Estimated by a model fitted to DFT

We ran surrogate HSE06 on F on N's site next to W on Ga's site in wurtzite GaN [P63mc] and found that its binding energy (positive if they attract) (F_N(0) + W_Ga(+1) → F_N–W_Ga(+1)) is 1.05 eV.